Calculated results with some random noise added

Q: What does approximate HSE06 give for the Sr–F complex (SrHf–FO) in hafnium(IV) oxide (Pca21)?
A: The (-3/-1) CTL above the VBM is 6.19 eV.

Task: estimate the approximate HSE06 result for the P–C complex (PN–CN) in wurtzite gallium mononitride.
Answer: (0/+1) CTL above the VBM 0.88 eV